Surrogate-model predictions

[ML-estimated r2SCAN] Y2O3, -4 state of Sr on Y moving with a neighbouring V_Y, bixbyite: energy barrier for diffusion (excluding formation) = 2.7 eV
[ML-r2SCAN] 4H-SiC, Hf_Si with a neighbouring V_Si, q = -1: activation energy for migration = 3.74 eV